Machine-learning estimates, not calculations

cubic YPt₃(100) on C49 ZrSi₂(001) by estimated r2SCAN+rVV10 → ideal work of separation 4.32 J m⁻²
cubic LaH₂(111) on β-BaCu₄S₃(010) by estimated r2SCAN+rVV10 (remark: this method failed a lab check: work of separation) → ideal work of separation 1.07 J m⁻²
R-3m PdCoO2(0001) on P6/mmm VB2(10-12) by estimated r2SCAN+rVV10 → ideal work of separation 4.91 J m⁻²
I4/mcm Ta2Ni(110) on Pmc21 ScAlN2(100) [wurtzite (11-20)] by estimated r2SCAN+rVV10 (remark: this method failed a lab check: work of separation) → ideal work of separation 3.58 J m⁻²